Estimated by a model fitted to DFT

surrogate r2SCAN+rVV10 gives hexagonal Ru(101̄0) on a rhombohedral Sr₂NI(112̄0) substrate (remark: this method failed a lab check: work of separation) a work of separation of 1.67 J/m².